The following values are all machine-learning estimates of the named functional's results, rather than calculations or measurements. Some random noise has been added.

Property: complex binding energy (sum of the two neutral formation energies minus that of the neutral pair); system: O at a site normally held by Se next to Te at a site normally held by Se in bulk 2H-WSe2; ML-predicted HSE06 value: 0.5 eV.
Checked the ML-predicted HSE06 binding energy (energy released when two neutral defects form a neutral pair) for Re substituting for B and a vacant B site side by side in BN (F-43m) and got about 3.65 eV.
ML-predicted HSE06 association energy (energy released on pairing, with all species neutral) for the nearest-neighbour configuration of Nb substituting for Ca and Br occupying one F site in fluorite CaF2: 0.1 eV.
For reference, the ML-predicted HSE06 binding energy (neutral pair relative to its separate neutral parts, positive if bound) for the first-neighbour pair formed by La occupying one B site and the F_i defect in zinc-blende BAs is 1.67 eV.
ML-predicted HSE06 | the nearest-neighbour configuration of Cu at a site normally held by Zn and a single Zn vacancy in ZnTe (F-43m) | complex binding energy (sum of the two neutral formation energies minus that of the neutral pair) | 0.09 eV
As for a defect pair in Al2O3 (C2/m) with Na on the Al sublattice next to Sb occupying one Al site, the pair binding energy (energy of the isolated neutral defects minus that of the neutral pair) with ML-predicted HSE06 comes out at about 7.1 eV.
In the case of a single H interstitial next to Se on the As sublattice in GaAs, the pair dissociation energy (energy needed to split the neutral pair into isolated neutral defects) from ML-predicted HSE06 is 0.3 eV.
The ML-predicted HSE06 data give the defect binding energy (pair and separate parts all uncharged, positive means bound) for Si on the O sublattice and one S atom in an interstitial position in adjacent positions in the LaAlO3 (R-3c) lattice as 4.0 eV.
As for the Al-on-W substitution and an extra Zn atom on the monolayer on neighbouring sites in monolayer WS2, the neutral-pair binding energy with ML-predicted HSE06 comes out at about 2.0 eV.
